Approximate values: calculated results with some random noise added.

With the approximate r2SCAN meta-GGA functional, the migration barrier (in all three dimensions) for O hopping between interstitial positions in GaSb (F-43m, cubic, zinc-blende, neutral charge state) works out to 1.2 eV.
Our approximate r2SCAN meta-GGA estimate of the migration barrier (in all three dimensions) for S migration by the vacancy mechanism in SiC (F-43m, 3C, on Si's site, paired with a vacancy of Si, charge 0, unpaired electrons: 2) is about 4.78 eV.
What does approximate r2SCAN meta-GGA give for the migration barrier (within the (0 0 1) plane) of Co hopping between interstitial positions in SiC (P6_3mc, hexagonal, 4H, 1+ charge state, unpaired electrons: 2)? about 2.30 eV.
Property: migration barrier (in all three dimensions); system: Ca hopping between interstitial positions in GaP (F-43m, cubic, zinc-blende, 2+ charge state); approximate r2SCAN meta-GGA value: about 1.8 eV.
Method: approximate HSE06 hybrid DFT; property: migration barrier (in all three dimensions); structure: Mn hopping between interstitial positions in LiTaO3 (R3c, rhombohedral, rhombohedral, 2+ charge state, unpaired electrons: 5); value: 2.1 eV.
The table lists the approximate HSE06 hybrid DFT migration barrier (in all three dimensions) for Be hopping between interstitial positions in CdTe (F-43m, cubic, zinc-blende, 2+ charge state) as about 0.77 eV.
For Co migration by the interstitial mechanism in Y3Al5O12 (Ia-3d, garnet, charge 0, unpaired electrons: 1), the approximate HSE06 hybrid DFT migration barrier (in all three dimensions) is 0.28 eV.
If you need the migration barrier (in all three dimensions) for In hopping between interstitial positions in MgO (Fm-3m, cubic, rock-salt, 3+ charge state) (remark: In r2SCAN a form with the displaced host atom further from the guest, or the host further rearranged, lies up to 0.9 eV below the lowest compact form), approximate r2SCAN meta-GGA gives about 1.0 eV.
For the migration barrier (within the (1 0 0) plane) for Li hopping between interstitial positions in HfO2 (P2_1/c, monoclinic, monoclinic, 1+ charge state), the approximate HSE06 hybrid DFT value is about 1.15 eV.
For the migration barrier (in all three dimensions) of Cl hopping between interstitial positions in CdTe (F-43m, cubic, zinc-blende, 1- charge state), approximate HSE06 hybrid DFT yields about 0.46 eV.
Going by approximate HSE06 hybrid DFT, the migration barrier (in all three dimensions) for K migration by the interstitial mechanism in ZnSe (F-43m, zinc-blende, charge +1) should be 0.53 eV.
For Sc migration by the vacancy mechanism in GaAs (F-43m, zinc-blende, on Ga's site, paired with a vacancy of Ga, charge -3), the migration barrier (in all three dimensions) at the approximate r2SCAN meta-GGA level of theory is about 1.73 eV.
For P hopping between interstitial positions in BN (P6_3/mmc, hexagonal, hexagonal, 1+ charge state, unpaired electrons: 2), approximate HSE06 hybrid DFT gives the migration barrier (within the (0 0 1) plane) as about 0.06 eV.
Modelling C hopping between interstitial positions in WSe2 (P6_3/mmc, hexagonal, bulk 2H, neutral charge state) with approximate HSE06 hybrid DFT, one finds that the migration barrier (within the (0 0 1) plane) is about 1.62 eV.
For N migration by the interstitial mechanism in GeO2 (P42/mnm, rutile, charge -1), the migration barrier (in all three dimensions) at the approximate r2SCAN meta-GGA level of theory is 1.61 eV.
